Machine-learning estimates, not calculations

With ML-r2SCAN+rVV10, we obtain for a CoAl(110) coating on niobium monoxide-structured NbO(110) (remark: this method has passed no lab check, and failed one on pairs that react) a reversible work per unit area to separate the interface into two free surfaces of 2.93 J/m². Calculations on I4/m Nb4N5(100) on Cmcm ScGe(111) with ML-r2SCAN+rVV10 yield a work per unit area to separate the interface into two free surfaces of 1.94 J/m². Calculations on the Nb₃Pt(100)/HgPo(100) interface with ML-r2SCAN+rVV10 yield a work per unit area to separate the interface into two free surfaces of 2.61 J/m². With ML-r2SCAN+rVV10, we obtain for the Hf₂S(0001)/GeSe(100) interface (remark: this method failed a lab check: work of separation) a work per unit area to separate the interface into two free surfaces of 2.74 J/m². With ML-r2SCAN+rVV10, we obtain for the ZrW₂(110)/Th(111) interface a work per unit area to separate the interface into two free surfaces of 3.53 J/m². With ML-r2SCAN+rVV10, we obtain for Fd-3m MgAl2O4(110) on F-43m NbFeSb(110) a work per unit area to separate the interface into two free surfaces of 2.04 J/m². Calculations on the Rh(111)/Rb₂O(110) interface with ML-r2SCAN+rVV10 (remark: this method failed a lab check: work of separation) yield a work per unit area to separate the interface into two free surfaces of 1.11 J/m². Calculations on the CaHCl(001)/CaS(100) interface with ML-r2SCAN+rVV10 yield a work per unit area to separate the interface into two free surfaces of 0.21 J/m².